Wherever a method is named below, the value is a machine-learned estimate of what it would give, not a calculation or measurement. Some random noise has been added.

The estimated r2SCAN result for the work of adhesion (energy per area to part the interface into relaxed surfaces, leaving the impurity where the energy is lower) of the Cr(110)/rock salt-type MgO(110) junction incorporating 8.0 nitrogen atoms per square nanometre (remark: not checked against measurements) is 1.37 J/m^2.
Using estimated r2SCAN, we find that the relaxed work of separation (cost per unit area of detaching the film, with the impurity on the more favourable face) for the Pt(001)/HfO2(101) (tetragonal zirconia type) boundary decorated with boron at 4.5 atoms per nm² (remark: not checked against measurements) is about 0.85 J/m^2.
Our estimated r2SCAN estimate of the work of separation for Cr(110) bonded to MnP-type NiGe(210) with 12.0 nitrogen atoms per square nanometre in between (remark: not checked against measurements) is 1.18 J/m^2.
For the TiN(001)/TaN(10-10) (tungsten carbide type) junction incorporating 1/3 ML of chromium (remark: this method has passed no lab check, and failed one on pairs that react), estimated r²SCAN+rVV10 gives the relaxed separation work (lower of the values for leaving the impurity on the film or on the substrate) as about 3.1 J/m^2.
The table lists the estimated r²SCAN+rVV10 relaxed interfacial work of separation for Pd(111) on rock salt-type CaO(110) with 7.7 titanium atoms per square nanometre where the two meet (remark: this method failed a lab check: a work of adhesion's change between two substrates) as 2.6 J/m^2.
In the case of anti-rutile-type Ti2N(101) coated with La(111), with chlorine at 1.44 monolayer coverage at the boundary (remark: this method has passed no lab check, and failed one on pairs that react), the work of adhesion (energy per area to part the interface into relaxed surfaces, leaving the impurity where the energy is lower) from estimated r²SCAN+rVV10 is 1.1 J/m^2.
In estimated r²SCAN+rVV10, the relaxed interfacial work of separation associated with an interface holding a sheet density of 4.8e14 fluorine atoms per cm² between NiAl(110) and anti-rutile-type Ti2N(110) (remark: this method has passed no lab check, and failed one on pairs that react) is 0.9 J/m^2.
For a system consisting of the Ru(0001)/CrB-type TaB(111) interface with boron at 0.60 monolayer coverage (remark: not checked against measurements), the estimated r2SCAN relaxed work of separation (impurity left on the energetically preferred surface) is 4.4 J/m^2.
At the estimated r2SCAN level, the relaxed work of separation for litharge-type SnO(001) coated with Na(110), with 9.6e14 phosphorus atoms per square centimetre at the boundary (remark: not checked against measurements) is 0.15 J/m^2.
Here the separation energy per unit area (after relaxation, impurity kept on the side that minimizes the energy) for the TiN(001)/CuAl2-type Ni2B(101) junction incorporating 0.22 ML of oxygen (remark: not checked against measurements) is given by estimated r2SCAN as 1.1 J/m^2.
For the Li(110)-on-B-terminated aluminium diboride-type TiB2(0001) interface carrying 3.8 atoms of hydrogen per square nanometre (remark: not checked against measurements), we find the estimated r2SCAN interfacial work of separation to be about 3.3 J/m^2.
Next is the NiAl(110)/Ti-terminated aluminium diboride-type TiB2(0001) stack with 5.7 atoms of oxygen per square nanometre between the layers (remark: this method has passed no lab check, and failed one on pairs that react), where estimated r²SCAN+rVV10 puts the relaxed work of adhesion at 1.9 J/m^2.
According to estimated r2SCAN, the work of separation (relaxed separated slabs minus the joined interface, per unit area, with the impurity on its preferred side) for CuPd(110) on rutile-type MgF2(101) with an amount of nitrogen equivalent to 0.25 ML where the two meet (remark: not checked against measurements) equals 0.1 J/m^2.
The estimated r²SCAN+rVV10 data give the relaxed adhesion energy (work per area to split the interface, minimized over which surface keeps the impurity) for Ga(010) in contact with molybdenum disilicide-type WSi2(001) across an interface containing phosphorus at an areal density of 2.2 nm^-2 (remark: this method has passed no lab check, and failed one on pairs that react) as 1.81 J/m^2.
Estimated r²SCAN+rVV10 puts the impurity-modified work of separation for Rh(001) in contact with δ-MoN-type MoN(10-11) across an interface containing a sheet density of 2.3e14 oxygen atoms per cm² (remark: this method has passed no lab check, and failed one on pairs that react) at about 2.9 J/m^2.
This section concerns the interface between Sn(100) and C49-type HfSi2(111) containing a sheet density of 3.5e14 sulfur atoms per cm² (remark: this method has passed no lab check, and failed one on pairs that react), whose relaxed work of separation (cost per unit area of detaching the film, with the impurity on the more favourable face) in estimated r²SCAN+rVV10 is 0.5 J/m^2.
For the work of adhesion (energy per area to part the interface into relaxed surfaces, leaving the impurity where the energy is lower) of the Ag(001)/rock salt-type TiN(110) interface after the addition of nitrogen impurities at 9.2e14 cm⁻² (remark: this method has passed no lab check, and failed one on pairs that react), estimated r²SCAN+rVV10 yields about 1.6 J/m^2.
Q: What is the estimated r²SCAN+rVV10 impurity-modified work of separation for Bi(0001) bonded to TaN(10-10) (tungsten carbide type) with 4.0 atoms/nm² of hydrogen in between (remark: this method has passed no lab check, and failed one on pairs that react)? A: 0.3 J/m^2.
